Neural-network predictions for known or invented materials (not calculations):

compound	space group	theory	electron polaron mass [m0]
BaCa2BiSb	P3m1	ML-r²SCAN+rVV10 and r²SCAN	0.68
CaGeO4	P-1, triclinic	ML-r²SCAN+rVV10 and r²SCAN	1.55
KSbP2S6	P21	ML-r2SCAN	3.84
Y3CuGeS7	Pmna, orthorhombic	ML-r2SCAN	1.11
SrZnCd4Sb8	Cmc2_1, orthorhombic	ML-r²SCAN+rVV10 and r²SCAN	0.208
Cs2Pb2	Immm, orthorhombic	ML-r²SCAN+rVV10 and r²SCAN	0.53
Sm2Pt2O7 pyrochlore	-	ML-r2SCAN	1.39
strontium disulfide	C2/c, monoclinic	ML-r²SCAN+rVV10 and r²SCAN	0.77
Ag2MgGeS4	Pmn2_1, orthorhombic	ML-r2SCAN	0.238
Al2SnS	I-42d, tetragonal	ML-r2SCAN	0.376
indium oxychloride	P6_3mc, hexagonal	ML-r²SCAN+rVV10 and r²SCAN	0.388
AlV3SbH3O13	P1, triclinic	ML-r2SCAN	14.0
Na2Zr3Ge3O13	Cm, monoclinic	ML-r2SCAN	1.17
Sn2RuN2O3	P-3, trigonal	ML-r2SCAN	0.71
Ba4As2O	P2_1/m, monoclinic	ML-r2SCAN	0.337
CuGaSnTe4	I-4, tetragonal	ML-r²SCAN+rVV10 and r²SCAN	0.302